Machine-learning estimates, not calculations

Q: What does estimated HSE06 give for Ta at a Ga site beside substitutional Fe on the Ga sublattice in zinc-blende GaAs?
A: The charge-conserving binding energy for Fe_Ga(-1) + Ta_Ga(0) → Fe_Ga–Ta_Ga(-1) is 0.15 eV.

Task: estimate the ML-predicted HSE06 result for substitutional Y on the Ge site adjacent to the S_O substitutional defect in quartz-type GeO2.
Answer: binding energy with pair and constituents neutral 1.45 eV

Task: estimate the estimated HSE06 result for a nearest-neighbor pair of an extra, interstitial Na atom and a C atom at an interstitial site in Hf0.5Zr0.5O2 in hafnia's polar orthorhombic form, with Hf and Zr in alternate (001) planes.
Answer: binding energy (positive if they attract) (C_i(+4) + Na_i(+1) → C_i–Na_i(+5)) -0.31 eV

Task: estimate the ML-predicted HSE06 result for Cl on N's site next to Si on Ga's site in wurtzite GaN.
Answer: energy lowering upon pairing, Cl_N(0) + Si_Ga(+1) → Cl_N–Si_Ga(+1) 0.13 eV

Task: estimate the ML-HSE06 result for silicon on the nitrogen site paired with a cobalt interstitial in h-BN.
Answer: binding energy associated with Si_N(-1) + Co_i(+1) → Si_N–Co_i(0) 2.12 eV

Q: What does surrogate HSE06 give for Na at a site normally held by Si and a vacancy on the Si sublattice side by side in hafnon (HfSiO4)?
A: The energy lowering upon pairing, Na_Si(-1) + v_Si(0) → Na_Si–v_Si(-1) is 2.37 eV.

Q: What does estimated HSE06 give for the Fe_i-O_i complex in HfO2 in Pca21?
A: The equilibrium binding energy at the host's own trapped hole's level is -0.95 eV.

Q: What does ML-predicted HSE06 give for the 1NN complex of one Re atom in place of a host W atom with a single W vacancy in 2H-WS2 in P63/mmc?
A: The E_B (neutral) is 1.45 eV.

Task: estimate the surrogate HSE06 result for a vacant Si site adjacent to the Fe-on-Si substitution in α-quartz SiO2.
Answer: binding energy (positive if they attract) (Fe_Si(+1) + v_Si(0) → Fe_Si–v_Si(+1)) 1.86 eV

Q: What does ML-estimated HSE06 give for the Mg_Zr-Fe_i complex in monoclinic ZrO2?
A: The binding energy (positive if they attract) (between neutral defects) is 4.96 eV.

Q: What does ML-estimated HSE06 give for a W atom at an interstitial site beside Ca replacing a W atom in bulk 2H-WSe2?
A: The binding energy for Ca_W(-2) + W_i(+1) → Ca_W–W_i(-1) is 2.38 eV.

Task: estimate the surrogate HSE06 result for In on Si's site next to interstitial Ni in 4H-SiC in P63mc.
Answer: binding energy of the complex formed via In_Si(-1) + Ni_i(+1) → In_Si–Ni_i(0) 0.85 eV